crystal & symmetry & method & colour parameter L* \\
\hline
Sc28Al21Fe7Ge7Ir & #123 & ML-r²SCAN & 77.4 \\